Y$_{2}$Rh$_{3}$AlNi$_{4}$ (P$\bar{4}$m2) by ML-DFT (r2SCAN) → elastic constant (C66) 57.5 GPa